Machine-learning estimates, not calculations

Calculations on the Pb(111)/ZrO₂(100) (polar orthorhombic hafnia structure) interface with ML-predicted r2SCAN+rVV10 (remark: this method failed a lab check: a work of adhesion's change between two substrates) yield an ideal work of separation (W_sep) of 0.45 J/m2.
With ML-predicted r2SCAN+rVV10, we obtain for the Co(0001)/PtSi(011) (MnP type) interface (remark: this method has passed no lab check, and failed one on pairs that react) an ideal work of separation (W_sep) of 3.22 J/m2.
Calculations on I4/mmm NbGa3(101) on Fddd TiGe2(111) with ML-predicted r2SCAN+rVV10 yield a separation work of 2.51 J/m2.
With ML-predicted r2SCAN+rVV10, we obtain for fcc Rh(100) on a fcc Pt(100) substrate a separation work of 5.55 J/m2.
With ML-predicted r2SCAN+rVV10, we obtain for P4/nmm ZrSiS(001) on Pm-3n Nb3Sn(100) a separation work of 1.65 J/m2.
Calculations on P4/mmm NbIr(101) on C2/m TaTe2(20-1) with ML-predicted r2SCAN+rVV10 yield a separation work of 1.49 J/m2.
With ML-predicted r2SCAN+rVV10, we obtain for hexagonal Mo₂GaC(0001) on a rutile IrO₂(101) substrate a separation work of 5.03 J/m2.
With ML-predicted r2SCAN+rVV10, we obtain for monoclinic Cu₂SnS₃(010) on a tetragonal CuGaS₂(110) substrate a separation work of 1.2 J/m2.
Calculations on hexagonal Tc(0001) on a hexagonal Nb₃Se₄(101̄0) substrate with ML-predicted r2SCAN+rVV10 yield a separation work of 1.94 J/m2.
With ML-predicted r2SCAN+rVV10, we obtain for Pnma Pt3Ge2(101) on I41/a SrMoO4(112) (remark: this method failed a lab check: work of separation) a separation work of 0.62 J/m2.
Calculations on Fm-3m Ca(111) on C2/m Nb2Se(001) with ML-predicted r2SCAN+rVV10 yield a separation work of 1.35 J/m2.
With ML-predicted r2SCAN+rVV10, we obtain for P6/mmm ThIr5(0001) on Pm-3m PdCu3(110) a separation work of 4.11 J/m2.
Calculations on orthorhombic CuTe(001) on a monoclinic TiO(001) substrate with ML-predicted r2SCAN+rVV10 yield a separation work of 1.25 J/m2.
Calculations on Ni(111) on W-ended W2B(001) (CuAl2 structure) with ML-predicted r2SCAN+rVV10 (remark: this method has passed no lab check, and failed one on pairs that react) yield an ideal work of separation (W_sep) of 5.45 J/m2.
Calculations on La(111) on ZrO2-ended BaZrO3(001) (cubic perovskite structure) with ML-predicted r2SCAN+rVV10 (remark: this method failed a lab check: a work of adhesion's change between two substrates) yield an ideal work of separation (W_sep) of 1.67 J/m2.
Calculations on TaN(101̄0) [P6̄m2] on a tetragonal NaMgAs(001) substrate with ML-predicted r2SCAN+rVV10 (remark: this method failed a lab check: work of separation) yield a separation work of 0.59 J/m2.